Approximate values from a learned model for known or invented materials (not simulated directly):

When Pd₈InCaSr₂ (space group F4̄3m) is calculated with ML-DFT (r2SCAN), the absorptive part of the interband relative permittivity at 0.5 eV is 49.

We ran ML-DFT (r2SCAN) on Zn₃Ca₂Ba (space group Cmmm) and found that its absorptive part of the interband relative permittivity at 0.5 eV is 83.

When Tc₃Ga₄In₂Ti₁₈ (space group Pmm2) is calculated with ML-DFT (r2SCAN), the absorptive part of the interband relative permittivity at 0.5 eV is 72.

We ran ML-DFT (r2SCAN) on Ga₄Au₃Sr₂Si (space group P4̄m2) and found that its absorptive part of the interband relative permittivity at 0.5 eV is 81.

When VCr2Pt5 (space group P21/m) is calculated with ML-DFT (r2SCAN), the absorptive part of the interband relative permittivity at 0.5 eV is 93.

When GdGaAl (space group P63/mmc) is calculated with ML-DFT (r2SCAN), the absorptive part of the interband relative permittivity at 0.5 eV is 17.0.

We ran ML-DFT (r2SCAN) on MgRh₄Cu₂As₃ (space group P4̄m2) and found that its absorptive part of the interband relative permittivity at 0.5 eV is 50.

When InGa3 (space group P21/m) is calculated with ML-DFT (r2SCAN), the absorptive part of the interband relative permittivity at 0.5 eV is 146.